Surrogate-model predictions

1. wurtzite GaN (space group P63mc, #186), Cr–Mg complex (Cr_i–Mg_Ga): ML-predicted HSE06 (remark: shallow levels aren't counted) transition level above valence band (+1/0) 2.25 eV
2. antiferrodistortive SrTiO3, In–Ca complex (In_Ti–Ca_Sr): surrogate HSE06 binding energy (positive if they attract) (between neutral defects) 0.01 eV
3. ZnTe (space group F-43m), interstitial Li next to interstitial N: ML-predicted HSE06 (remark: shallow levels aren't counted) transition level below conduction band (+1/0) 2.15 eV
4. zinc-blende GaAs (space group F-43m, #216), Sr–Cu complex (Sr_Ga–Cu_Ga): ML-HSE06 binding energy (positive if they attract) (Cu_Ga(0) + Sr_Ga(-1) → Cu_Ga–Sr_Ga(-1)) 0.38 eV